Calculated results with some random noise added

Interstitial Sb atoms, q = +5 in hexagonal La2O3 was studied in approximate r2SCAN, where its migration barrier (within the (0 0 1) plane) equals 2.6 eV.
Substitutional S on the O site and one H atom in an interstitial position on neighbouring sites in monoclinic HfO2 was studied in approximate HSE06 (remark: S_O–H_i(+7) is lower with its parts further apart; S_O–H_i(+7) may not be converged; S_O–H_i(+5) may not be converged; a level of S_O–H_i may be missing), where its thermodynamic charge transition level (+7/+5) from the valence band equals 1.19 eV.
Within approximate HSE06, manganese in place of one gallium atom paired with a fluorine atom at an interstitial site in wurtzite GaN (P63mc) (remark: Mn_Ga–F_i can rearrange into a lower defect) is found to have a -1/-2 thermodynamic level (from VBM) of 2.8 eV.
The C_O-V_O complex in HfZrO4 (Pc) (an ordered alloy) was studied in approximate HSE06, where its ε(+2/0) referenced to the valence band edge equals 3 eV.